ML-r2SCAN+rVV10 predicts that amorphous In49Zn19Hf17Ga15 oxide (remark: a learned potential made the glass) has a Young's modulus (Y) of 111 GPa.
ML-r²SCAN predicts that melt-quenched amorphous zirconium-copper (61 at.% Zr and 39 at.% Cu) (remark: a learned potential made the glass; the modulus is about 15% above a fully relaxed glass's) has a Young's modulus (Y) of 74 GPa.
ML-r2SCAN+rVV10 gives glassy Al₁₇.₈Y₁₄.₆Si₇.₁O₅₅.₆N₄.₈ (remark: a learned potential made the glass) a Young's modulus (Y) of 118 GPa.
ML-r2SCAN+rVV10 predicts that glassy Zr₃₂.₂Al₁.₃O₆₆.₄ (remark: a learned potential made the glass) has a Young's modulus (Y) of 141 GPa.
ML-r2SCAN+rVV10 predicts that amorphous Mo66Zn28Ti6 oxide (remark: a learned potential made the glass) has a Young's modulus (Y) of 48.9 GPa.
ML-r2SCAN+rVV10 predicts that amorphous Cu61Ge39 oxide (remark: a learned potential made the glass) has a Young's modulus (Y) of 66 GPa.
ML-r2SCAN+rVV10 predicts that amorphous Sb42S32Se26 (remark: a learned potential made the glass) has a Young's modulus (Y) of 19.5 GPa.
ML-r2SCAN+rVV10 predicts that glassy In₂₄.₂Pb₁₀.₅Zn₉.₂O₅₆ (remark: a learned potential made the glass) has a Young's modulus (Y) of 69 GPa.
ML-r2SCAN+rVV10 predicts that glassy Te₂₇.₈Ba₈.₃O₆₃.₉ (remark: a learned potential made the glass) has a Young's modulus (Y) of 35.7 GPa.
ML-r2SCAN+rVV10 predicts that glassy niobium-germanium-arsenic-selenium (17 at.% Nb, 11 at.% Ge, 35 at.% As and 37 at.% Se) (remark: a learned potential made the glass) has a Young's modulus (Y) of 30.6 GPa.
ML-r2SCAN+rVV10 gives glassy arsenic-antimony-selenium (18 at.% As, 34 at.% Sb and 48 at.% Se) (remark: a learned potential made the glass) a Young's modulus (Y) of 20.1 GPa.
ML-r²SCAN gives amorphous Co59Ga17Nb15Ti9 (remark: a learned potential made the glass; the modulus is about 15% above a fully relaxed glass's) a Young's modulus (Y) of 144 GPa.
ML-r2SCAN+rVV10 predicts that glassy sodium-nitrogen (52 at.% Na and 48 at.% N, ρ = 2.795 g/cm³) (remark: a learned potential made the glass) has a Young's modulus (Y) of 93 GPa.
ML-r²SCAN predicts that melt-quenched amorphous Zr₈AlMo (remark: a learned potential made the glass; the modulus is about 15% above a fully relaxed glass's) has a Young's modulus (Y) of 75 GPa.
ML-r2SCAN+rVV10 gives glassy germanium-phosphorus-selenium (34 at.% Ge, 24 at.% P and 42 at.% Se) (remark: a learned potential made the glass) a Young's modulus (Y) of 28.7 GPa.
ML-r2SCAN+rVV10 predicts that glassy gallium-silicon-tellurium-selenium (7 at.% Ga, 16 at.% Si, 19 at.% Te and 58 at.% Se) (remark: a learned potential made the glass) has a Young's modulus (Y) of 15.5 GPa.
ML-r2SCAN+rVV10 gives amorphous La48Si28In24 oxynitride with 5% N (remark: a learned potential made the glass) a Young's modulus (Y) of 82 GPa.
ML-r²SCAN predicts that amorphous Fe42Ta23P26W9 (remark: a learned potential made the glass; the modulus is about 15% above a fully relaxed glass's) has a Young's modulus (Y) of 170 GPa.
ML-r2SCAN+rVV10 predicts that amorphous Zr32Si32La20Al16 oxide (remark: a learned potential made the glass) has a Young's modulus (Y) of 96 GPa.
ML-r2SCAN+rVV10 predicts that glassy Si₀.₇₃₇C₀.₁₃₂N₀.₁₃₂:H (24 at.% H, ρ = 2.857 g/cm³) (remark: a learned potential made the glass) has a Young's modulus (Y) of 181 GPa.
ML-r2SCAN+rVV10 gives amorphous Sn78H16N6 at 1.798 g/cm³ (remark: a learned potential made the glass) a Young's modulus (Y) of 41.6 GPa.
ML-r2SCAN+rVV10 gives glassy Si₂₈Al₁₁.₄O₃₅.₈N₂₄.₉ (remark: a learned potential made the glass) a Young's modulus (Y) of 157 GPa.
ML-r2SCAN+rVV10 gives glassy gallium-arsenic-sulfur (21 at.% Ga, 4 at.% As and 75 at.% S) (remark: a learned potential made the glass) a Young's modulus (Y) of 19.4 GPa.
ML-r2SCAN+rVV10 predicts that glassy Mg₂₃.₈Al₁₇.₂Sn₃.₁O₅₅.₈ (remark: a learned potential made the glass) has a Young's modulus (Y) of 134 GPa.